| crystal | space group | functional | electron effective mass m* [m₀] |
|---|---|---|---|
| C19H14O2 | P-1 | ML-r2SCAN+rVV10 | 6.8 |
| Ho2HgS3O13 | P2/c | ML-r2SCAN+rVV10 | 1.00 |
| Y4InN5 | I4/mmm | ML-r2SCAN, without spin-orbit coupling, over all directions | 0.265 |
| Lu2In3P5 | P2 | ML-r2SCAN+rVV10 | 0.38 |
| Fr4K2Ac8La4H24O9 | P2_1 | ML-r2SCAN+rVV10 | 1.44 |
| K2NaYI6 | R3 | ML-r2SCAN+rVV10 | 4.6 |
| Gd3NSe3 | Pnma | ML-DFT-r2SCAN | 0.60 |
| Rb2Pb(SeO3)2 | R-3m | ML-DFT-r2SCAN | 0.70 |
| KNa2BiI6 | R3 | ML-r2SCAN+rVV10 | 1.55 |
| Sb4TeC3Se7S | P-62m | ML-r2SCAN+rVV10, without spin-orbit coupling, over all directions | 0.35 |
| Zn2HfTiS6 | Fm-3m | ML-DFT-r2SCAN | 0.44 |
| Ni2(BO3)F | Pnma | ML-r2SCAN+U | 12.0 |